Machine-learning estimates, not calculations

Crystal, Space group, Case, Functional, Migration barrier [eV]
lanthana, P-3m1, "O-vacancy-assisted migration of O-site Cl, hexagonal, 1+ charge state", ML-r2SCAN, 1.78